Formula; Symmetry; System; Functional; Average LTC at 300 K excluding isotope scattering, from r2SCAN Boltzmann transport calculations [W/mK]
yttrium diselenide; #12; -; ML-r2SCAN+rVV10; 4.9
barium orthotellurate; #88; temperature: 300; ML-r2SCAN+rVV10; 1.04